Q: What does ML-r²SCAN give for monoclinic AuRh2Y2 (C2/c)?
A: The lightness (L*) is 77.7.

Q: What does ML-r²SCAN give for Y15Al2Cu3Ag10 (P63/mmc)?
A: The lightness (L*) is 76.3.